Mn2Fe2HgPbF12 (space group P-1) was studied in ML-HSE06 hybrid DFT, where its clamped-ion dielectric permittivity ε(∞) equals 2.72.
monoclinic KHTiO3 (space group P21/c) was studied in ML-HSE06 hybrid DFT, where its clamped-ion dielectric permittivity ε(∞) equals 2.94.